Surrogate-model predictions

{"compound": "monoclinic hafnium dioxide", "space_group": "P2_1/c", "system": "W_Hf–Be_Hf complex", "method": "estimated hybrid DFT (HSE06)", "remark": "shallow levels aren't counted", "E(-3/-2) - E_VBM [eV]": 5.31}